ML-r2SCAN predicts that the a-SiO<sub>2</sub>/a-HfO<sub>2</sub> heterostructure with a ternary oxide interlayer of 50 cation% In and 50 cation% Mg (remark: a learned potential made the glass; this method failed a lab check; the HfO2 is largely crystalline) has a threshold shift of -0.27 V.
ML-r2SCAN+rVV10 with HSE06 band edges predicts that monolayer MoS<sub>2</sub> on a Sb(0001) electrode (remark: this method failed a lab check) has an electron barrier of 0.2 eV.
ML-r2SCAN gives SrCrIrP2 (space group I-4m2) a bulk modulus of 86 GPa.
ML-r2SCAN with hybrid band edges gives a-Ti<sub>0.8</sub>Al<sub>0.2</sub>O<sub>1.9</sub> in contact with monolayer WS<sub>2</sub> (remark: a learned potential made the glass; this method failed a lab check) an electron barrier of 0.2 eV.
ML-r2SCAN with HSE06 band edges gives the V<sub>Na</sub> defect in NaLiO (space group No. 194) (in the growth environment that most promotes this defect) (remark: further charges may be stable) a formation energy with Fermi level in mid gap of -0.3 eV.
ML-r2SCAN predicts that the V<sub>Yb</sub><sup>×</sup> defect in M-ytterbium tantalate (in the ytterbium-rich limit) has a formation energy of 12.0 eV.
ML-HSE06 gives a (010) slab of Cs<sub>4</sub>ZnBi<sub>2</sub> (space group No. 12) (from the bulk band edges) an ionization potential of 2.3 eV.
ML-r2SCAN+rVV10 with HSE06 band edges gives monolayer h-BN on Ni(111) (remark: this method failed a lab check) an electron barrier of 2.1 eV.
ML-r2SCAN gives Ti solute in Co at 450 K a free energy of segregation to grain boundaries of -0.4 eV.
ML-r2SCAN with HSE06 band edges predicts that the Br<sub>Se</sub> defect in RuPSe (space group No. 14) (in the growth environment that most promotes this defect) (remark: further charges may be stable) has a formation energy with Fermi level in mid gap of 1.9 eV.
ML-r2SCAN gives Al<sub>61</sub>Hf<sub>27</sub>B<sub>12</sub> glass (remark: a learned potential made the glass) a formation energy of -0.2 eV/atom.
ML-r2SCAN gives BaPdSn<sub>2</sub>Zr (space group No. 107) an estimated band gap of 0.0 eV.
ML-r2SCAN predicts that the (110) surface of Fe3Ni2N (space group P4132) has a work function of 4.2 eV.
ML-r2SCAN predicts that Si and Ni on each other's sites in SiNi9Pd2 (space group Pmmm) (charge: 0) has an energy to exchange two nearby atoms of 0.5 eV.
an ML model of a learned potential gives 75.9SiO<sub>2</sub>–17.1ZrO<sub>2</sub>–7La<sub>2</sub>O<sub>3</sub> glass (mol%) a density of 3.2 g/cm³.
ML-r2SCAN, from the Fermi surface gives Ge2AsSe2 (space group R3m) a mean plasma frequency of 3.6 eV.
ML-r2SCAN predicts that V<sub>6</sub>TcGe<sub>9</sub>MoW<sub>3</sub> (space group No. 160) has a shear modulus of 108 GPa.
ML-r2SCAN with HSE06 band edges predicts that NbRh3 on GaP(001) (remark: this method failed a lab check) has an electron barrier of 1.1 eV.
ML-r2SCAN gives KPtRhO<sub>4</sub> (space group No. 74) a bulk modulus of 117 GPa.
ML-r2SCAN predicts that Na3Li2BaNbNiAs4 (space group P1) has a shear modulus of 24 GPa.
ML-r2SCAN gives NaCoSnGe<sub>2</sub>O<sub>8</sub> (space group No. 11) (remark: without LO-TO splitting) a highest zone-center phonon frequency of 884 cm⁻¹.
ML-r2SCAN predicts that Na in Ag at 400 K has a free energy of segregation to grain boundaries of -0.3 eV.
an ML model of a dielectric-dependent hybrid + SOC predicts that the junction between KNbO<sub>3</sub> and AgTaO<sub>3</sub>, pseudomorphic on LaInO<sub>3</sub>(001) (remark: this method failed a lab check) has a hole barrier from the first layer into the second of -0.2 eV.
ML-r2SCAN+U predicts that SrCa<sub>2</sub>Fe<sub>6</sub>O<sub>12</sub> (space group No. 109) (300 K) has an isotopically pure lattice thermal conductivity of 2.3 W/(m K).
ML-r2SCAN predicts that Au<sub>5</sub>MnSe<sub>5</sub> (space group No. 12) has an estimated band gap of 0.0 eV.
ML-r2SCAN with HSE06 band edges gives Co on Ni's site in Ba2Np2NiO7 (space group Immm) (in the growth that favours it most) (remark: further charges may be stable) a formation energy with Fermi level in mid gap of 0.3 eV.
ML-r2SCAN gives AgO<sub>3</sub> (space group No. 41) (remark: without LO-TO splitting) a highest zone-center phonon frequency of 1107 cm⁻¹.
ML-HSE06 gives ZnGaAlSiN<sub>4</sub> (space group No. 7) an estimated band gap of 4.7 eV.
ML-r2SCAN predicts that Th<sub>6</sub>Hg<sub>2</sub>As<sub>3</sub>PN<sub>8</sub> (space group No. 14) (remark: without LO-TO splitting) has a highest zone-center phonon frequency of 887 cm⁻¹.
ML-r2SCAN+rVV10 with HSE06 band edges gives Fm-3m Ag(111) on P63mc AlN(10-10) (remark: this method failed a lab check) an electron barrier of 3.1 eV.
ML-r2SCAN predicts that 66.3HfO<sub>2</sub>–21.3TiO<sub>2</sub>–7.3Ga<sub>2</sub>O<sub>3</sub>–5.1Al<sub>2</sub>O<sub>3</sub> glass (mol%) (remark: a learned potential made the glass) has a static dielectric constant of 19.
ML-r2SCAN+rVV10 gives 43.9B<sub>2</sub>O<sub>3</sub>–36SiO<sub>2</sub>–20.1CaO glass (mol%) (remark: a learned potential made the glass) a density of 2.2 g/cm³.